Estimates for ideal, clean interfaces

Zn (10-10) [P6<sub>3</sub>/mmc] covered by Ta<sub>2</sub>B (101) [I4/mcm]
functional: ML-estimated r2SCAN+rVV10
ideal work of separation (W<sub>sep</sub>): 3.34 J/m2

InTe (110) [Fm-3m] covered by LiTl (100) [Pm-3m]
functional: ML-estimated r2SCAN+rVV10
ideal work of separation (W<sub>sep</sub>): 1.17 J/m2

CsH (100) [Fm-3m] covered by Ti<sub>5</sub>Se<sub>4</sub> (100) [I4/m]
functional: ML-estimated r2SCAN+rVV10
remark: this method failed a lab check: work of separation
ideal work of separation (W<sub>sep</sub>): 0.49 J/m2

CuI (110) [F-43m] covered by CuGaSe<sub>2</sub> (101) [I-42d]
functional: ML-estimated r2SCAN+rVV10
ideal work of separation (W<sub>sep</sub>): 0.48 J/m2

Pd<sub>7</sub>Se<sub>2</sub> (001) [P2<sub>1</sub>/c] covered by IrGe (011) [Pnma]
functional: ML-estimated r2SCAN+rVV10
ideal work of separation (W<sub>sep</sub>): 2.52 J/m2

Pbcn Mo2C(010) on Cmme Pb2OClF(001)
functional: ML-estimated r2SCAN+rVV10
remark: this method failed a lab check: work of separation
ideal work of separation (W<sub>sep</sub>): 1.54 J/m2

wurtzite-type AlN (10−10) with a Ca (001) overlayer
functional: ML-estimated r2SCAN+rVV10
remark: this method failed its lab check
separation work: 1.74 J/m2

Ti<sub>2</sub>N (110) [P4<sub>2</sub>/mnm] covered by CoSi (110) [P2<sub>1</sub>3]
functional: ML-estimated r2SCAN+rVV10
ideal work of separation (W<sub>sep</sub>): 4.26 J/m2

Zr<sub>2</sub>Si (101) [I4/mcm] covered by HfGe<sub>2</sub> (010) [Cmcm]
functional: ML-estimated r2SCAN+rVV10
ideal work of separation (W<sub>sep</sub>): 3.06 J/m2

GaO<sub>2</sub>H (100) [Pnma] covered by Be (0001) [P6<sub>3</sub>/mmc]
functional: ML-estimated r2SCAN+rVV10
remark: this method failed a lab check: work of separation
ideal work of separation (W<sub>sep</sub>): 0.45 J/m2

Immm LiC(011) on Pbca HfO2(010)
functional: ML-estimated r2SCAN+rVV10
ideal work of separation (W<sub>sep</sub>): 1.51 J/m2

ZnGa<sub>2</sub>Se<sub>4</sub> (001) [I-4] covered by La<sub>2</sub>O<sub>2</sub>S (01-11) [P-3m1]
functional: ML-estimated r2SCAN+rVV10
ideal work of separation (W<sub>sep</sub>): 1.02 J/m2

KMgH<sub>3</sub> (110) [Pm-3m] covered by NbPd<sub>3</sub> (001) [I4/mmm]
functional: ML-estimated r2SCAN+rVV10
remark: this method failed a lab check: work of separation
ideal work of separation (W<sub>sep</sub>): 1.97 J/m2

BiO<sub>2</sub> (100) [C2/c] covered by Hf<sub>3</sub>Al<sub>3</sub>C<sub>5</sub> (0001) [P6<sub>3</sub>/mmc]
functional: ML-estimated r2SCAN+rVV10
remark: this method failed a lab check: work of separation
ideal work of separation (W<sub>sep</sub>): 2.96 J/m2

MgSe (100) [Fm-3m] covered by Nb<sub>4</sub>AlC<sub>3</sub> (0001) [P6<sub>3</sub>/mmc]
functional: ML-estimated r2SCAN+rVV10
remark: this method failed a lab check: work of separation
ideal work of separation (W<sub>sep</sub>): 1.76 J/m2

YIr<sub>2</sub> (110) [Fd-3m] covered by NbIr (100) [P4/mmm]
functional: ML-estimated r2SCAN+rVV10
ideal work of separation (W<sub>sep</sub>): 4.73 J/m2